Machine-learning estimates, not calculations

At the estimated r2SCAN+rVV10 level, FeAl3Si2 (110) on a NbIr (101) substrate shows a separation work of 3.93 J/m^2. At the estimated r2SCAN+rVV10 level, Ti2AlC (0001) on an AlN (0001)A substrate (remark: this method failed a lab check: work of separation) shows a separation work of 4.3 J/m^2. According to estimated r2SCAN+rVV10, cubic C (111) on a RbErO2 (0001) substrate has a separation work of 0.48 J/m^2. At the estimated r2SCAN+rVV10 level, Sc(0001) on GeO2(0001) (quartz structure) (remark: this method failed a lab check: a work of adhesion's change between two substrates) shows an ideal work of separation (W_sep) of 3.59 J/m^2. According to estimated r2SCAN+rVV10, Mo2GaC (10-10) on a TiRe (110) substrate has a separation work of 4.14 J/m^2. According to estimated r2SCAN+rVV10, Pm-3m TaIr3(111) on P63mc MoN(11-20) has a separation work of 4.36 J/m^2. According to estimated r2SCAN+rVV10, Au(001) on Al-ended Ti2AlN(0001) (211 MAX structure) (remark: this method has passed no lab check, and failed one on pairs that react) has an ideal work of separation (W_sep) of 3.13 J/m^2. According to estimated r2SCAN+rVV10, tetragonal YSi2 (001) on a TaN (11-20) [P-62m] substrate has a separation work of 1.88 J/m^2. According to estimated r2SCAN+rVV10, P63/mmc Hf(10-11) on R-3m TlBiS2(10-14) (remark: this method failed a lab check: work of separation) has a separation work of 3.23 J/m^2. According to estimated r2SCAN+rVV10, SiO2 (100) [I-42d] on a Sr4As2O (001) substrate has a separation work of 2.02 J/m^2. At the estimated r2SCAN+rVV10 level, Ti5Si4 (100) on a Ti4O5 (100) substrate shows a separation work of 3.28 J/m^2. According to estimated r2SCAN+rVV10, TlF (100) on a Ca2SiO4 (010) substrate has a separation work of 0.72 J/m^2. At the estimated r2SCAN+rVV10 level, Pt3Te4 (0001) on a TaN (10-11) [P-62m] substrate shows a separation work of 1.08 J/m^2. According to estimated r2SCAN+rVV10, YPt2 (110) on a ScPt (110) substrate has a separation work of 3.07 J/m^2. At the estimated r2SCAN+rVV10 level, Ru (0001) on a cubic CdS (111)B substrate (remark: this method failed a lab check: work of separation) shows a separation work of 2.69 J/m^2. At the estimated r2SCAN+rVV10 level, I-42d ZnGeAs2(110) on Fm-3m KBr(110) shows a separation work of 0.27 J/m^2. According to estimated r2SCAN+rVV10, Pm-3m PrCd(110) on Fd-3m YIr2(111) has a separation work of 2.99 J/m^2. According to estimated r2SCAN+rVV10, Ni5Ge3 (110) on a HoTl (110) substrate has a separation work of 2.78 J/m^2. At the estimated r2SCAN+rVV10 level, Pd (110) on a BiOBr (001) substrate (remark: this method failed a lab check: work of separation) shows a separation work of 0.78 J/m^2. According to estimated r2SCAN+rVV10, TiN (100) on a MnTe (0001) substrate (remark: this method failed a lab check: work of separation) has a separation work of 0.68 J/m^2. According to estimated r2SCAN+rVV10, LaPt2 (100) on a Rh (111) substrate has a separation work of 3.38 J/m^2. At the estimated r2SCAN+rVV10 level, Cr3C (001) on a MoC (10-11) substrate shows a separation work of 5.35 J/m^2. According to estimated r2SCAN+rVV10, CuS2 (110) on a NiGe (101) substrate has a separation work of 1.67 J/m^2. At the estimated r2SCAN+rVV10 level, F-43m TaRuSb(110) on R-3m CuInO2(01-12) shows a separation work of 2.2 J/m^2. At the estimated r2SCAN+rVV10 level, YIr2 (111) on a Cu3Sn (100) substrate shows a separation work of 3.27 J/m^2. According to estimated r2SCAN+rVV10, TiAl3 (101) on a Pd (111) substrate has a separation work of 4.68 J/m^2. At the estimated r2SCAN+rVV10 level, Fd-3m ZrMo2(111) on I4/mmm MoSi2(110) shows a separation work of 4.7 J/m^2. At the estimated r2SCAN+rVV10 level, t-HfO2 (100) on a RbSmO2 (10-14) substrate shows a separation work of 1.66 J/m^2. At the estimated r2SCAN+rVV10 level, TaB (010) on a CaZrO3 (001) substrate (remark: this method failed a lab check: work of separation) shows a separation work of 2.8 J/m^2. According to estimated r2SCAN+rVV10, NiAs (10-10) on a ScSi (001) substrate has a separation work of 1.95 J/m^2. At the estimated r2SCAN+rVV10 level, I4/m Hf5Te4(100) on Fm-3m TiN(100) shows a separation work of 0.56 J/m^2. At the estimated r2SCAN+rVV10 level, Pd20Te7 (11-20) on a PbTi3O7 (001) substrate (remark: this method failed a lab check: work of separation) shows a separation work of 0.8 J/m^2.